A fitted model's guesses for known or invented materials:

| crystal | method | remark | E [GPa] |
|---|---|---|---|
| non-crystalline germanium silicon gallium titanium oxide (Si/(Ge+Si+Ga+Ti) = 0.25, Ga/(Ge+Si+Ga+Ti) = 0.04, Ti/(Ge+Si+Ga+Ti) = 0.03) | ML-r²SCAN+rVV10 | a learned potential made the glass | 48 |